crystal  space group  method  high-frequency dielectric constant ε∞ (r2SCAN)
Si8SnC9  Pm  ML-r²SCAN  6.84